Compound	Theory	Remark	Volumetric mass density [g/cc]
amorphous Sn0.63Ge0.19Al0.1Zn0.08O1.87	ML-r²SCAN+rVV10	a learned potential made the glass	5.88
amorphous B29Ga71	ML-r2SCAN meta-GGA	a learned potential made the glass	5.64
amorphous Si0.81P0.12Al0.07OxNy (N/(N+O) = 0.41)	ML-r²SCAN+rVV10	a learned potential made the glass	2.69
amorphous Si0.42Ti0.37Nb0.21O2.105	ML-r²SCAN+rVV10	a learned potential made the glass	3.19
amorphous Cu21Ga58N18Zr3	ML-r2SCAN meta-GGA	a learned potential made the glass	6.21
amorphous Ge16Po74Si10	ML-r²SCAN+rVV10	a learned potential made the glass	5.70
amorphous Co17Mo44Sn39	ML-r2SCAN meta-GGA	a learned potential made the glass	8.93
amorphous Mg0.58Ti0.42O1.42	ML-r²SCAN+rVV10	a learned potential made the glass	3.51
amorphous Ni60B31C9	ML-r2SCAN meta-GGA	a learned potential made the glass	7.56
amorphous Se40Te60	ML-r²SCAN+rVV10	a learned potential made the glass	5.31
amorphous Al0.42Zn0.22In0.21Si0.15O1.465	ML-r²SCAN+rVV10	a learned potential made the glass	4.31
amorphous Al16Ge28P25Te31	ML-r²SCAN+rVV10	a learned potential made the glass	4.53
amorphous Fe38Ta17Y45	ML-r2SCAN meta-GGA	a learned potential made the glass	6.98
amorphous Ge49Sb14Se6Te31	ML-r²SCAN+rVV10	a learned potential made the glass	5.50
amorphous Zr0.43Hf0.34Al0.23O1.885	ML-r²SCAN+rVV10	a learned potential made the glass	6.53
amorphous Bi0.52Sn0.36Hf0.07Si0.05O1.74	ML-r²SCAN+rVV10	a learned potential made the glass	7.64